Approximate values from a learned model for materials that may not exist

K3NaMg3H10 (space group I4/mmm) by ML-DFT-r2SCAN => hole effective mass m_h* 1.28 mₑ
Sm2Y4P5AuO24 (space group P-1) by ML-DFT-r2SCAN => hole effective mass m_h* 11.8 mₑ